Rough figures, taken from calculations and perturbed at random

Calculations on a Mg-on-Si substitution neighboring a C-on-Si substitution in beta-Si3N4 with approximate HSE yield a transition level above valence band (0/-1) of 2.14 eV.
With approximate HSE, we obtain for an Y-on-Zr substitution neighboring a Cl-on-O substitution in monoclinic ZrO2 a transition level above valence band (0/-1) of 4.74 eV.
Calculations on As on Ga's site next to Be on Ga's site in zinc-blende GaAs (F-43m) with approximate HSE yield a transition level above valence band (+1/0) of 0.05 eV.
Calculations on Zn on Si's site next to Zn on Si's site in diamond cubic Si (Fd-3m) with approximate HSE yield a transition level above valence band (0/-1) of 0.74 eV.
Calculations on a substitutional Be impurity neighboring a substitutional Be impurity in C (Fd-3m) with approximate HSE yield a transition level above valence band (+1/0) of 0.31 eV.
Calculations on C on O's site next to Si on Hf's site in HfZrO4 (Pc) (an ordered alloy) with approximate HSE yield a transition level above valence band (+2/+1) of 3.42 eV.